Q: What does ML-r²SCAN give for Ca2O6PtSc (space group P-62m)?
A: The plasma frequency is 1.07 eV.

Q: What does ML-r²SCAN give for In4Pd3Pt2 (space group C2/m)?
A: The plasma frequency is 6.19 eV.

Task: estimate the ML-r²SCAN result for Ca9Sn36Sr2Y (space group P4/mmm).
Answer: plasma frequency 4.48 eV

Q: What does ML-r2SCAN, from the Fermi surface give for SrNi4Ge6 (space group I-42m)?
A: The ⟨ωp⟩ is 3.76 eV.

Q: What does ML-r²SCAN give for Ag3Co3GaRh3Sr (space group I4/mmm)?
A: The plasma frequency is 3.84 eV.

Task: estimate the ML-r²SCAN result for In4Mo3 (space group C2/m).
Answer: plasma frequency 3.08 eV

Q: What does ML-r²SCAN give for In4LaPd (space group Cmcm)?
A: The plasma frequency is 4.11 eV.

Task: estimate the ML-r²SCAN result for Ag3Co6MoTi2 (space group R3m).
Answer: plasma frequency 2.56 eV

Task: estimate the ML-r2SCAN+rVV10 result for Se5SiY5 (space group C2/m).
Answer: plasma frequency 2.79 eV

Q: What does ML-r²SCAN give for Ta2AlB2 (space group P-6m2)?
A: The plasma energy ħω_p (r2SCAN) is 4.67 eV.

Q: What does ML-r²SCAN give for BiS2Sb (space group C2/c)?
A: The plasma frequency is 4.57 eV.

Q: What does ML-r²SCAN give for Co2Ho2SnSr3Zn6 (space group Immm)?
A: The plasma frequency is 2.25 eV.

Task: estimate the ML-r²SCAN result for HfO4W (space group Cmmm).
Answer: plasma frequency 1.92 eV

Q: What does ML-r²SCAN give for La2MnNi2 (space group Immm)?
A: The plasma frequency is 2.75 eV.

Q: What does ML-r²SCAN give for TiNi5Sb (space group P4/mmm)?
A: The plasma frequency is 2.43 eV.

Q: What does ML-r²SCAN give for Mg2ScPd3 (space group P4/mmm)?
A: The plasma frequency is 6.04 eV.

Q: What does ML-r²SCAN give for Ba2In2Mg3 (space group C2/m)?
A: The plasma frequency is 3.14 eV.

Q: What does ML-r²SCAN give for Tb12V8Zn3NiRu9 (space group C2/m)?
A: The plasma frequency is 1.86 eV.

Task: estimate the ML-r²SCAN result for AlNi4Zn3 (space group R-3).
Answer: plasma frequency 5.70 eV

Task: estimate the ML-r²SCAN result for La5MgSc2 (space group I4mm).
Answer: plasma frequency 2.32 eV

Task: estimate the ML-r²SCAN result for Cu6MnPt2 (space group C2/m).
Answer: plasma frequency 4.54 eV

Q: What does ML-r²SCAN give for Ge6Nd3Ni18Pt2Ru6 (space group Pmmn)?
A: The plasma frequency is 2.15 eV.

Task: estimate the ML-r²SCAN result for Al7Ca2Ni (space group P-6c2).
Answer: plasma frequency 4.12 eV

Q: What does ML-r²SCAN give for Ag3Pt2Y (space group P6/mmm)?
A: The plasma frequency is 4.94 eV.

Task: estimate the ML-r²SCAN result for PtSb2Y3 (space group Cmc21).
Answer: plasma frequency 2.09 eV

Q: What does ML-r²SCAN give for YScIrGa (space group F-43m)?
A: The plasma frequency is 4.54 eV.

Task: estimate the ML-r²SCAN result for Ba10Bi6La8N5Rh (space group P-62m).
Answer: plasma frequency 1.35 eV

Q: What does ML-r²SCAN give for AgCu2Zn3 (space group P4/mmm)?
A: The plasma frequency is 8.92 eV.

Q: What does ML-r²SCAN give for Ag3Au2Cu (space group P-1)?
A: The plasma energy ħω_p (r2SCAN) is 7.76 eV.

Task: estimate the ML-r²SCAN result for Os2Ru (space group Cmcm).
Answer: plasma frequency 7.41 eV

Q: What does ML-r²SCAN give for Ba3Ga9Pt2 (space group Immm)?
A: The plasma frequency is 3.24 eV.

Task: estimate the ML-r²SCAN result for Ir2LaScTa (space group I-4m2).
Answer: plasma frequency 3.37 eV